Estimates, from a fitted model

For each compound: ML-estimated unit-cell parameter c [Angstrom]; ML-estimated Debye characteristic temperature [K]; ML-estimated Young's modulus [GPa]
tetragonal HfSeZr [P4/nmm]: 8.80, 308, 164
NASICON-type O24P6SrZr4: 17.13, 490, 103
RbDySe2 [R-3m]: 24.61, 220, 60
Lu2GeN [P63/mmc]: 13.96, 349, 200
rhombohedral Be4NaP3 [R-3m]: 13.02, 575, 106
hexagonal Ni51Zr14 [P6/m]: 6.97, 382, 214
SrMn2Bi2 [I4/mmm]: 10.88, 181, 51
Al4Cd [P3c1]: 6.52, 322, 68
tetragonal LaNd0.0264Er0.8536O [I4/mmm]: 15.14, 224, 78
tetragonal AsNbO4 [P42/mnm]: 6.04, 382, 97
tetragonal Ho8O21Sr5Zn4 [I4/m]: 7.67, 402, 170
ZnHgAs4Sn2 [I-4]: 12.47, 236, 72
C0.25Au0.75 [P63/mmc]: 6.96, 161, 80
hexagonal Ti0.4Nb0.6B2 [P6/mmm]: 3.921, 969, 572
K1.2Na2.8ZnP2 [R-3m]: 25.07, 268, 29.8
hexagonal GdNiSi [P6/mmm]: 6.89, 286, 128